{"formula": "Y2Hf3VGe4", "sg": "Imm2, no. 44", "xc": "ML-r2SCAN meta-GGA", "G [GPa]": 74}
{"formula": "ScNb5C3", "sg": "C2/m, no. 12", "xc": "ML-r2SCAN meta-GGA", "G [GPa]": 109}
{"formula": "YNi2Ta2", "sg": "I4/mmm, no. 139", "xc": "ML-r2SCAN meta-GGA", "G [GPa]": 52}
{"formula": "Ra2O(O2)", "sg": "Pmma", "xc": "ML-r2SCAN meta-GGA", "G [GPa]": 27.9}
{"formula": "CaCl2·4H2O", "sg": "P21/c", "xc": "ML-r2SCAN meta-GGA", "G [GPa]": 11.0}
{"formula": "Mg6Cd4Si2Pt3O20", "sg": "P4/n", "xc": "ML-r2SCAN meta-GGA", "G [GPa]": 62}
{"formula": "PtRuPd2", "sg": "Amm2, no. 38", "xc": "ML-r2SCAN meta-GGA", "G [GPa]": 74}
{"formula": "Zr2ScTiRe6Ir2", "sg": "P3m1", "xc": "ML-r2SCAN meta-GGA", "G [GPa]": 82}
{"formula": "CuSi2Bi2SbSe13", "sg": "Cm, no. 8", "xc": "ML-r2SCAN+rVV10", "G [GPa]": 11.9}
{"formula": "Be2(BO3)I", "sg": "R-3c, no. 167", "xc": "ML-r2SCAN meta-GGA", "G [GPa]": 33.1}
{"formula": "GdScGa2O6", "sg": "Pmc21, no. 26", "xc": "ML-r2SCAN meta-GGA", "G [GPa]": 92}
{"formula": "NbVPtB6", "sg": "Pbam", "xc": "ML-r2SCAN meta-GGA", "G [GPa]": 164}
{"formula": "Ba8Ga3Ni2Ir2Pb24", "sg": "Amm2", "xc": "ML-r2SCAN meta-GGA", "G [GPa]": 17.2}
{"formula": "Sr4Zr3TiO12", "sg": "P-1, no. 2", "xc": "ML-r2SCAN meta-GGA", "G [GPa]": 93}
{"formula": "Ra2Ge9Pt7", "sg": "C2/c, no. 15", "xc": "ML-r2SCAN meta-GGA", "G [GPa]": 53}
{"formula": "LiBrO3", "sg": "P63", "xc": "ML-r2SCAN+U", "G [GPa]": 20.8}
{"formula": "YAu3O3", "sg": "C2, no. 5", "xc": "ML-r2SCAN meta-GGA", "G [GPa]": 24.8}
{"formula": "SeInSi4P3", "sg": "P1, no. 1", "xc": "ML-DFT (PBEsol)", "G [GPa]": 39.0}
{"formula": "Rb3NpF6", "sg": "P21/c", "xc": "ML-r2SCAN meta-GGA", "G [GPa]": 10.1}
{"formula": "CsK2Hf6Ti3O18", "sg": "C2, no. 5", "xc": "ML-r2SCAN meta-GGA", "G [GPa]": 39.8}
{"formula": "BaK2O2", "sg": "I41/amd, no. 141", "xc": "ML-r2SCAN meta-GGA", "G [GPa]": 16.4}
{"formula": "LaPdZnGe2", "sg": "I-4m2, no. 119", "xc": "ML-r2SCAN meta-GGA", "G [GPa]": 52}
{"formula": "SnGe6Pd6Rh3", "sg": "P63/mmc, no. 194", "xc": "ML-r2SCAN meta-GGA", "G [GPa]": 54}
{"formula": "YRh2Sb2", "sg": "P4/nmm, no. 129", "xc": "ML-r2SCAN meta-GGA", "G [GPa]": 23.2}